Learned estimates of DFT results for materials that may not exist (not simulated directly).

MnMo7Au4 [Cmmm, #65]; ML-r2SCAN; cohesive energy 4.66 eV/atom
LaDyInAu2O2 [Imm2, #44]; ML-r2SCAN; cohesive energy 5.39 eV/atom
NbFeBe [Imma, #74]; ML-r2SCAN; cohesive energy 5.04 eV/atom
KRbSiSe3 [P-1]; ML-r2SCAN; cohesive energy 3.45 eV/atom
BeInFeAg6O7 [Cmc2_1, #36]; ML-r2SCAN; cohesive energy 3.95 eV/atom
Si13C12N [R3, #146]; ML-r2SCAN; cohesive energy 6.32 eV/atom
Ti38V30Co5Os5 [Pmn2_1, #31]; ML-r2SCAN+rVV10; cohesive energy 5.33 eV/atom
BiCdS3 [R3]; ML-r2SCAN+rVV10; cohesive energy 3.01 eV/atom